Estimates, from a fitted model

For each compound: ML-estimated longitudinal sound velocity v_L [m/s]; ML-estimated Debye temperature [kelvins]; ML-estimated melting temperature T_m [kelvins]; ML-estimated volume per atom V₀ [Å³]
YSbCu = 4595 310 1700 21.8
LuNi0.5Rh0.5As = 4415 260 1700 17.44
MoC [P-6m2] = 8873 780 2900 10.24
HfTlAg3Ge2S8 = 3486 210 1100 22.6
SrRb2Br4 = 2729 140 940 39.4
K(RuSb3)4 = 4424 260 1300 23.9
Al6Ho2H6O15 = 7611 650 1400 8.49
Ti2InC0.24N0.76 = 6411 470 2000 14.34
CaCo0.369As0.75P1.25S1.571 [I4/mmm] = 5340 330 1200 20.2
Cd2.82Zn0.18Sb1.5Bi0.49Te0.01 = 2932 140 670 28.2
V2CS = 7659 600 2200 11.52
Ba0.42Si0.86Ni4Sb11.14 = 4259 260 1100 22.4
Cu3SbEu4 [I-42m] = 3006 180 1100 27.3
Cr6TmK6PO25 = 3893 280 920 16.51
H8C3Sb3N [P21] = 2914 210 440 14.09
Al2Rb2Ge3O10 = 5137 390 1400 15.37